{"formula": "Na2HfOS2", "sg": "P21/c", "xc": "ML-r²SCAN", "vibrational free energy (600 K) [meV/atom]": -120}